Surrogate-model predictions for real and hypothetical materials (not simulated directly)

Compound; Space group; System; Method; Remark; (1+/0) CTL above the VBM [eV]
KNa5Bi2; P3m1, trigonal; V_Na; ML-hybrid DFT (HSE06); further charges may be stable; 0.05
Na3GaN2; P2_1/c, monoclinic; Ga_N; ML-r2SCAN with HSE06 band edges; further charges may be stable; 1.22
Mg2Si2As3P; C2, monoclinic; Al_Mg; ML-hybrid DFT (HSE06); further charges may be stable; 1.81
GeMo4WS12; P-6m2, hexagonal; W_Mo; ML-hybrid DFT (HSE06); further charges may be stable; 0.01
scheelite LaNbO4; -; Ni_Nb; ML-DD-RSH-CAM; further charges may be stable; 1.55
InAl3N4; Cm, monoclinic; V_N; ML-hybrid DFT (HSE06); further charges may be stable; 3.33
CuSbSe2; Pnma; interstitial Se; ML-DD-RSH-CAM; further charges may be stable; 0.36
Sr7SiN6; Pbcn, orthorhombic; B_Si; ML-DD-RSH-CAM; further charges may be stable; 1.01
La5O2NS4; C2/m, monoclinic; F_S; ML-hybrid DFT (HSE06); further charges may be stable; 2.21
La18Sn3Bi6P6Se17; P2_1/m, monoclinic; Mg_Se; ML-hybrid DFT (HSE06); further charges may be stable; 0.41
LaV2O6(IO3); Pbcm; C on V's site; ML-hybrid DFT (HSE06); further charges may be stable; 1.23
Cu3BeO4; Pmn21; Li on Be's site; ML-DD-RSH-CAM; further charges may be stable; 0.81
LaLuTe3; Pnnm, orthorhombic; V_La; ML-r2SCAN+rVV10 with HSE06 band edges; further charges may be stable; 0.06
ZnWN2; P63/mmc; Al on Zn's site; ML-r2SCAN with HSE06 band edges; further charges may be stable; 0.96
SnGaSe; C2/m, monoclinic; Cl_Se; ML-hybrid DFT (HSE06); further charges may be stable; 0.59
Ag2SnTeS2; Imm2, orthorhombic; Sb_Sn; ML-r2SCAN+rVV10 with HSE06 band edges; further charges may be stable; 0.46